{"formula": "Ni(001) in contact with TiSi(001) (FeB type)", "xc": "ML-r2SCAN+rVV10", "remark": "this method failed a lab check", "work of separation W_sep [J m-2]": 4.30}
{"formula": "(101)-oriented MgCuRh surface", "sg": "Imma", "xc": "an ML model of the study of adsorption in HSE06 (starting from r2SCAN's structures)", "energy of adsorption of CO from the Heyd–Scuseria–Ernzerhof (HSE06) functional [eV]": -2.08}
{"formula": "cubic MgS(100)/layered LiNbO2(0001) interface", "xc": "ML-r2SCAN+rVV10", "remark": "this method failed a lab check", "work of separation W_sep [J m-2]": 0.49}
{"formula": "Zn3HgS4", "sg": "P21", "case": "Al atom occupying a Zn lattice site", "xc": "ML-r2SCAN+rVV10 with HSE06 band edges", "remark": "further charges may be stable", "trap level E_t − E_v (0/+) [eV]": 2.37}